Estimates from a network trained on simulations for possibly hypothetical materials.

ZnCu3O4 (space group Cm), Cu vacancy by ML-DFT-HSE06 (remark: further charges may be stable) -> (0/-) charge transition level above the VBM 0.56 eV